ML estimates (not first-principles results)

When NaSnVO5 (P-1, no. 2) is calculated with ML-r²SCAN, the electron effective mass is 2.8 m₀. We ran ML-r2SCAN+U on K3Mo2Br9 (P63/m) and found that its electron effective mass is 2.72 m₀. When Ba2Ra3Ca4Ga14O30 (P-1, no. 2) is calculated with ML-r²SCAN, the electron effective mass is 0.38 m₀. We ran ML-r2SCAN+rVV10 on Na2KOBr (P4/mmm, no. 123) and found that its electron effective mass is 0.36 m₀. When Cd2Zn2AsPI2 (Pc, no. 7) is calculated with ML-r2SCAN+rVV10, the electron effective mass is 0.158 m₀. We ran ML-r2SCAN+rVV10 on CsRb3Cd2Cl6F2 (Cm, no. 8) and found that its electron effective mass is 0.52 m₀. We ran ML-r²SCAN on MgTaZnGaN4 (C2, no. 5) and found that its electron effective mass is 0.54 m₀. When Na2Ni2GeO6 (C2/m, no. 12) is calculated with ML-r2SCAN+U, the electron effective mass is 3.1 m₀.